* Rb₃AgTe₂ in No. 224: ML-r2SCAN+rVV10 formation energy from the elements -0.9 eV per atom
* Y₃SrTe₄ in No. 166: ML-r2SCAN formation energy from the elements -1.7 eV per atom
* FeAl₅B₃As₉O₃₆ in No. 5: ML-r2SCAN+U formation energy from the elements -2.1 eV per atom
* Al₄Nb₄Si₄N₁₁ in No. 166: ML-r2SCAN modulus of elasticity in shear 123 GPa
* Ti₂CaCsTe₂P₃O₁₉ in No. 13: ML-r2SCAN modulus of elasticity in shear 39 GPa
* Zn₃Rh₂Hf₃ in No. 189: ML-r2SCAN estimated E_gap 0.0 eV
* Cmcm HfGe₂(010) on an I4/mmm Sr₃Ti₂O₇(001) substrate: ML-r2SCAN+rVV10 with HSE06 band edges (remark: this method failed a lab check) Schottky barrier Φn 0.0 eV
* Ba₀.₇La₀.₃O₁.₁₅/GaN gate stack: ML-r2SCAN with hybrid band edges (remark: a learned potential made the glass; this method failed a lab check) electron injection barrier 1.0 eV
* Ti₃C in No. 59: ML-r2SCAN, quasi-harmonic to first order mean linear thermal expansion coefficient at room temperature from r2SCAN 6 ppm/K
* Fe₅₁Zr₂₇Co₁₃Si₉ glass: ML-r2SCAN (remark: a learned potential made the glass) dens. 7.2 g/cm³
* Ba₃Ag gate electrode on HfO₂, interfacial oxygen 4.5 nm⁻²: ML-r2SCAN (remark: a learned potential made the glass; this method failed a lab check) effective workfunction Φ_eff 3.4 eV
* (0001)-oriented S₂Ti₇N₆ surface in No. 164: ML-r2SCAN vacuum work function 5.7 eV